Approximate values from a learned model for materials that may not exist:

Task: estimate the ML-r2SCAN meta-GGA result for BaPdIn5 (P4/mmm).
Answer: second-order elastic constant C33 80 GPa

Task: estimate the ML-r2SCAN meta-GGA result for NpOS (P4/nmm, no. 129).
Answer: volumetric mass density 9.6 g/cm³

Q: What does ML-r2SCAN meta-GGA give for Ca15Ta16O48 (R3, no. 146)?
A: The volumetric mass density is 7.11 g/cm³.

Task: estimate the ML-r2SCAN meta-GGA result for PdCu2Au3Ru3 (P-62m, no. 189).
Answer: predicted band gap with SOC 0.00 eV

Q: What does ML-r2SCAN+U shifted to the HSE06 gap give for CeCrW2O8 (P2/c, no. 13)?
A: The η_max of an ideal 0.5 μm thick solar cell (direct transitions only) is 23.2 %.

Q: What does ML-r2SCAN meta-GGA give for Ba2Mg3In4Bi (P-4m2, no. 115)?
A: The reflectance at 450 nm is 57.7 %.

Q: What does ML-r2SCAN+U+rVV10 give for KNi2CoO4 (P2/m)?
A: The E(lowest non-FM order) − E(FM) is -28 meV per magnetic atom.

Task: estimate the ML-r2SCAN+rVV10 result for ZrSiSn2Ge2Te8 (I-42m, no. 121).
Answer: m_e* (∥ ab) 0.55 m_e

Task: estimate the ML-r2SCAN meta-GGA result for VNi15Si4 (P4/mmm, no. 123).
Answer: L* value 85.1

Task: estimate the ML-r2SCAN+rVV10 result for C6H4Br2CuGe2 (P21/c).
Answer: predicted bandgap volume deformation potential α_V -0.09 eV

Task: estimate the ML-r2SCAN+U shifted to the HSE06 gap result for CsYMo3O8 (P3m1, no. 156).
Answer: η_max of an ideal 0.5 μm thick solar cell (direct transitions only) 16.3 %

Task: estimate the ML-r2SCAN meta-GGA result for Ti9Ga3O2 (C2, no. 5).
Answer: density of states at the Fermi level 0.520 per eV per atom